Machine-learning estimates, not calculations

## diamond cubic elemental silicon, Mg_Si-Au_Si associate
ML-predicted DFT-HSE06 results
binding energy for (Au_Si–Mg_Si) (q = 0) from Au_Si (q = 0) + Mg_Si (q = 0) (> 0 is attractive): 2.08 eV

## CuAu-I ordered In0.5Ga0.5As, W_Ga-Sn_Ga associate, long-range-ordered alloy
ML-predicted DFT-HSE06 results
binding energy for Fermi level in the middle of the gap (> 0 is attractive): -0.24 eV

## TiO2 (I41/amd), Bi migration by the interstitial mechanism, anatase, charge +5
ML-DFT-r2SCAN results
migration barrier: 2.07 eV

## zinc-blende GaP (F-43m), Fe on Ga's site next to Li on Ga's site
ML-estimated DFT-HSE06 results
remark: shallow levels aren't counted
(0/−) thermodynamic transition level above the valence band edge: 0.26 eV

## zinc telluride (F-43m), Cl_i-Mo_Zn associate
estimated DFT-HSE06 results
remark: shallow levels aren't counted
(+/0) thermodynamic transition level below the conduction band edge: 1.97 eV

## monoclinic zirconium(IV) oxide (P21/c), V_O-Be_Zr associate
surrogate DFT-HSE06 results
remark: shallow levels aren't counted
(2+/0) thermodynamic transition level below the conduction band edge: 4.04 eV

## wurtzite gallium mononitride, Cr_i-Hf_Ga associate
ML-predicted DFT-HSE06 results
binding energy for (Hf_Ga–Cr_i) (q = +1) from Hf_Ga (q = +1) + Cr_i (q = 0) (> 0 is attractive): 0.43 eV

## rutile germanium(IV) oxide (P42/mnm), Cl_i-In_Ge associate
ML-estimated DFT-HSE06 results
binding energy for (In_Ge–Cl_i) (q = -2) from In_Ge (q = -1) + Cl_i (q = -1) (> 0 is attractive): 0.14 eV

## CaF2 (Fm-3m), Ni migration by the vacancy mechanism, fluorite-type, on Ca's site, paired with a vacancy of Ca, charge -2
estimated DFT-HSE06 results
migration barrier: 1.8 eV

## B4 zinc monoxide, Fe_i-Be_Zn associate
surrogate DFT-HSE06 results
binding energy for neutral defects (> 0 is attractive): 0.48 eV

## orthorhombic yttrium(III) fluoride, Cr_i migration, triply positive
estimated DFT-r2SCAN results
migration barrier: 1.86 eV

## HfZrO4 (Pc), vacancy of O next to interstitial F, an ordered alloy
ML-estimated DFT-HSE06 results
binding energy for (V_O–F_i) (q = +1) from V_O (q = +2) + F_i (q = -1) (> 0 is attractive): 1.62 eV

## beta-trisilicon tetranitride, Mg_Si-Ga_N associate
estimated DFT-HSE06 results
remark: shallow levels aren't counted
(−/2−) thermodynamic transition level below the conduction band edge: 2.06 eV

## wurtzite aluminium nitride (P63mc), Cd_Al-Cd_Al associate
ML-estimated DFT-HSE06 results
remark: shallow levels aren't counted
(+/0) thermodynamic transition level above the valence band edge: 0.21 eV

## 2H-tungsten(IV) sulfide (P63/mmc), C_i-Se_S associate
ML-predicted DFT-HSE06 results
binding energy for Fermi level at the conduction band minimum (> 0 is attractive): 0.09 eV

## 4H-SiC (P63mc), N on C's site next to Sn on Si's site
ML-predicted DFT-HSE06 results
binding energy for (N_C–Sn_Si) (q = +1) from N_C (q = +1) + Sn_Si (q = 0) (> 0 is attractive): 0.15 eV

## β-Ga2O3 (C2/m), As on O's site next to Hf on Ga's site
surrogate DFT-HSE06 results
binding energy for Fermi level in the middle of the gap (> 0 is attractive): -0.54 eV

## ZB indium monophosphide, P_In-B_In associate
ML-DFT-HSE06 results
remark: shallow levels aren't counted
(+/0) thermodynamic transition level above the valence band edge: 0.98 eV

## rhombohedral lanthanum aluminium oxide, complex formed by vanadium in an interstitial position and a Ti dopant on an Al site
ML-predicted DFT-HSE06 results
binding energy for Fermi level in the middle of the gap (> 0 is attractive): -0.16 eV

## zircon-type ZrSiO4, interstitial vanadium diffusion, net charge +5
ML-predicted DFT-r2SCAN results
migration barrier: 0.92 eV

## zinc-blende GaAs (F-43m), As on Ga's site next to In on Ga's site
estimated DFT-HSE06 results
remark: shallow levels aren't counted
(+/0) thermodynamic transition level above the valence band edge: 0.81 eV

## theta-aluminum(III) oxide (C2/m), S_O-Hf_Al associate
ML-estimated DFT-HSE06 results
binding energy for Fermi level at the valence band maximum (> 0 is attractive): -1.2 eV

## zinc-blende Si0.5Ge0.5, Zn_Ge-Sn_Si associate, long-range-ordered alloy
ML-DFT-HSE06 results
binding energy for Fermi level in the middle of the gap (> 0 is attractive): 0.03 eV

## 2H-tungsten(IV) selenide, Sr_W-Cd_W associate
ML-DFT-HSE06 results
remark: shallow levels aren't counted
(0/−) thermodynamic transition level above the valence band edge: 0.61 eV

## hafnium(IV) oxide (Pca21), complex formed by vanadium in an interstitial position and a Ta dopant on a Hf site
ML-DFT-HSE06 results
remark: shallow levels aren't counted
(+/0) thermodynamic transition level above the valence band edge: 4.35 eV

## α-quartz SiO2 (P3221), Na on Si's site next to interstitial F
ML-DFT-HSE06 results
binding energy for (Na_Si–F_i) (q = -4) from Na_Si (q = -3) + F_i (q = -1) (> 0 is attractive): -1.2 eV

## hafnon (hafnium(IV) silicate), Mg_Hf-Cu_Si associate
surrogate DFT-HSE06 results
binding energy for (Cu_Si–Mg_Hf) (q = +1) from Cu_Si (q = +1) + Mg_Hf (q = 0) (> 0 is attractive): 0.95 eV

## diamond (carbon), Pt_C-Ba_C associate
ML-predicted DFT-HSE06 results
binding energy for neutral defects (> 0 is attractive): 5.59 eV

## 2H-moly disulfide (P63/mmc), Cl_i-C_S associate
ML-DFT-HSE06 results
remark: shallow levels aren't counted
(+/0) thermodynamic transition level above the valence band edge: 0.11 eV

## zinc-blende aluminium arsenide, N_As-C_As associate
ML-estimated DFT-HSE06 results
binding energy for Fermi level at the valence band maximum (> 0 is attractive): -0.18 eV

## cubic cadmium(II) telluride, Mn_i-P_Te associate
estimated DFT-HSE06 results
binding energy for Fermi level at the valence band maximum (> 0 is attractive): 0.74 eV

## C54 titanium disilicide, vacancy-mediated La diffusion on the Si sublattice
surrogate DFT-r2SCAN results
migration barrier: 2.09 eV